Estimated by a model fitted to DFT

surrogate r2SCAN+rVV10 gives the Sn(100) [I4<sub>1</sub>/amd]/NaInSe<sub>2</sub>(01-12) [R-3m] interface (remark: this method failed a lab check: work of separation) a work of separation per unit area of 0.4 J m-2.

surrogate r2SCAN+rVV10 predicts that the MoO<sub>2</sub>(010) [P2<sub>1</sub>/c]/CrB<sub>4</sub>(001) [Pnnm] interface has a work of separation per unit area of 2.8 J m-2.